- BaIn2O4 [P63]: ML-r2SCAN longitudinal sound speed 4.10 km/s
- hexagonal CaLaIn [P6_3/mmc, hexagonal]: ML-r2SCAN longitudinal sound speed 3.90 km/s
- tetragonal PdGa4Al4 [I4/mmm, tetragonal]: ML-r2SCAN longitudinal sound speed 4.53 km/s
- tetragonal YbMn2Cu11Ag6 [I4_1/amd, tetragonal]: ML-r2SCAN longitudinal sound speed 4.21 km/s
- orthorhombic Cd2YCu2AlO7 [Ima2, orthorhombic]: ML-r2SCAN longitudinal sound speed 5.96 km/s
- LaMgGa15Ru2 [P4/mmm]: ML-r2SCAN longitudinal sound speed 4.51 km/s
- tetragonal CdVO4 [I4_1/amd, tetragonal]: ML-r2SCAN longitudinal sound speed 5.35 km/s
- cubic Ba3Sr20Sn2O5 [Pm-3n, cubic]: ML-r2SCAN longitudinal sound speed 3.55 km/s